Calculated results with some random noise added

WS2 (P63/mmc), migration of interstitial Ag, bulk 2H, charge +1 by approximate HSE06 => activation energy for migration (within the (0 0 1) plane) 0.27 eV
polar orthorhombic HfO2, Lu substituting for Hf by approximate HSE06 => thermodynamic charge transition level (0/-1) from the valence band 0.15 eV
α-Al2O3, substitutional Cl on the O site in the first coordination shell of Zr substituting for Al by approximate HSE06 (remark: Cl_O–Zr_Al(-1) has rearranged away from the named sites; the host may rearrange around Cl_O–Zr_Al(-1)) => binding energy of the -1 complex 1.93 eV
GaAs (F-43m), Sn_int with charge 0, zinc-blende by approximate HSE06 (remark: The lowest form's or the saddle's largest moves, in the smaller cell and then in HSE06, add up to over 0.8 Å, so HSE06's value is less sure) => migration enthalpy (in all three dimensions) 0.87 eV
AlN (P63mc), migration of interstitial Ar, wurtzite, charge 0 by approximate HSE06 (remark: r2SCAN's barrier changed by +0.46 eV from the smaller supercell to the larger, so it may not be converged in the cell's size) => kinetic barrier to long-range diffusion (within the (0 0 1) plane) 1.43 eV
beta-Ga2O3 (C2/m), hydrogen atom at an interstitial site beside substitutional sulfur on the oxygen sublattice by approximate HSE06 => binding energy (positive if they attract) (Fermi level at mid-gap) -0.03 eV
Hf0.5Zr0.5O2 in hafnia's polar orthorhombic form, with Hf and Zr in alternate (001) planes, Al at a site normally held by Hf next to W substituting for Hf by approximate HSE06 (remark: some electrons of Al_Hf–W_Hf(-4) may be the host's own; Al_Hf–W_Hf(-4) may not be converged) => E(-2/-4) − E_VBM 4.71 eV
3C-SiC, vacancy-assisted O on Si sites (with V_Si), q = 0, unpaired electrons: 2 by approximate r2SCAN (remark: The search reached its limit of time before it had tried every likely hop, so a lower path is likelier than usual; In r2SCAN the search met a form with two or more host atoms on other elements' sites, 4.7 eV under the path's top; The r2SCAN search in 128 sites also met a path whose top is at only about 6.1 eV; If the spin changes on the way, to 0 unpaired electrons, the barrier in r2SCAN could be as low as 4.90 eV, or lower if opposite spins part; If the spin changes on the way, to 0 unpaired electrons, the barrier in HSE06 could be as low as 5.23 eV, or lower if opposite spins part; In r2SCAN, in the smaller cell, this record's own spin lies at only 5.03 eV at the highest saddle of the path with 0 unpaired electrons) => hopping barrier for long-range diffusion (in all three dimensions) 7.22 eV
diamond cubic Si, substitutional C on the Si site in the first coordination shell of one Cl atom in an interstitial position by approximate HSE06 (remark: the host may rearrange around C_Si–Cl_i(0)) => binding energy (positive if they attract) (between neutral defects) 0.63 eV
cubic BN, complex of C at a site normally held by B and a single C atom replacing B at nearest-neighbour separation by approximate HSE06 (remark: some electrons of C_B–C_B(-4) may be the host's own; C_B–C_B(-4) may not be converged) => fixed-charge binding energy (q = -4) 1.17 eV
wurtzite GaN, 1NN complex of the Be-on-Ga substitution with Cd at a site normally held by Ga by approximate HSE06 => location of ε(-1/-2) above the valence band edge 1.26 eV
rock-salt MgO, O vacancy by approximate HSE06 => +1/0 level relative to the VBM 3.98 eV
2H-WSe2 (P63/mmc), nearest-neighbour configuration of an interstitial H atom and the P_Se substitutional defect by approximate HSE06 => binding energy (positive if they attract) (P_Se(-1) + H_i(+1) → P_Se–H_i(0)) 1.64 eV
alpha-quartz SiO2, N substituting for O by approximate HSE06 => thermodynamic charge transition level (+1/0) from the valence band 1.54 eV
hexagonal La2O3 (P-3m1), Al_La substitutional defect next to the Sr-on-La substitution by approximate HSE06 (remark: the host may rearrange around Al_La–Sr_La(+1)) => binding energy associated with Al_La(+1) + Sr_La(0) → Al_La–Sr_La(+1) 0.46 eV
InGaZnO4 (P2/m), substitutional Sn on the In site directly beside the Mg-on-Zn substitution, an ordered alloy by approximate HSE06 => stabilization energy of the pair in Mg_Zn(0) + Sn_In(+1) → Mg_Zn–Sn_In(+1) -0.2 eV
InP (F-43m), Fe migration by the interstitial mechanism, zinc-blende, charge +1, unpaired electrons: 3 by approximate r2SCAN (remark: The search reached its limit of time before it had tried every likely hop, so a lower path is likelier than usual) => migration barrier (in all three dimensions) 1 eV
hafnon, HfSiO4, nearest-neighbour pair of F on the O sublattice and the F-on-O substitution by approximate HSE06 (remark: some electrons of F_O–F_O(-4) may be the host's own; the host may rearrange around F_O(-1)) => energy gain upon F_O(-1) + F_O(-1) + 2 e⁻ → F_O–F_O(-4) 0.54 eV
cubic GaP, Cd replacing a Ga atom paired with a Si_Ga substitution by approximate HSE06 => binding energy (positive if they attract) (Fermi level at the valence band's top) 0.2 eV
cubic Y2O3 (Ia-3), hafnium on the yttrium site paired with nitrogen replacing an oxygen atom by approximate HSE06 => thermodynamic charge transition level (0/-1) from the valence band 5.49 eV
GeO2 (P3121), O-site N with an adjacent O vacancy in charge state -1, α-quartz by approximate r2SCAN (remark: At the highest saddle the closed shell isn't the lowest electronic state) => migration barrier (in all three dimensions) 3.61 eV